Pt₂ZnTi₂₁O₄₈ (P1)
functional: ML-r2SCAN+U
rigidity modulus: 78 GPa

Ir₂La₂GeSi (P4mm)
functional: ML-r2SCAN+rVV10
rigidity modulus: 46.6 GPa

Mg6Zn2CdO9 (P-3m1)
functional: ML-r2SCAN meta-GGA
rigidity modulus: 98 GPa

La2NiRhTl4 (Amm2)
functional: ML-r2SCAN meta-GGA
rigidity modulus: 23.7 GPa